ML estimates (not first-principles results):

CoU2O6 (P321) was studied in ML-r²SCAN+U, where its E(lowest non-FM order) − E(FM) equals -2 meV per magnetic atom.

Within ML-r2SCAN, InTlLa$_{2}$ (P4/mmm, No. 123) is found to have an unscreened free-carrier plasma energy ħω_p of 3.29 eV.